Estimates, from a fitted model

Columns: ML-estimated thermal conductivity [W/(m K)]; ML-estimated bulk modulus K [GPa]; ML-estimated formation enthalpy [eV/atom]; ML-estimated Debye temperature Θ_D [K]
CdAlDyO₄ (Pnma, no. 62) | 3.77, 151, -3.01, 431
Ge₀.₇₅Sn₀.₂₅S₂ | 2.60, 19.7, -0.46, 226
Ca₁.₀₀₄Zn₀.₉₈₂Fe₀.₀₁₁Mn₀.₀₀₀₆Ni₀.₀₀₂₄C₂O₆ (R3̄, no. 148) | 3.72, 103, -2.08, 518
ZnBi₂Se₄ | 0.78, 37.7, -0.45, 176
LaNi4P12 | 7.9, 135, -0.53, 540
KInO₂ | 5.9, 98, -1.87, 415
SnPbSe₂ | 0.95, 48.2, -0.46, 184
Sr4Se3 | 1.19, 43.1, -1.99, 230
Li₄CrBr₂O₈ | 1.64, 36.2, -1.41, 324
YbHoS₃ | 1.63, 79, -2.28, 265
Sr₂PdZrO₆ | 4.05, 158, -2.69, 480
HoVOMo | 5.4, 152, -1.38, 331
Rb2Pt3Se4 | 1.44, 21.4, -0.72, 119
Ho₁.₉Ni₀.₁O₃ | 5.4, 157, -3.81, 406
SrGa₆SnO₁₂ | 2.76, 148, -2.33, 458
P₁₀Si₃Sr₂Zn₇ | 2.41, 70, -0.56, 373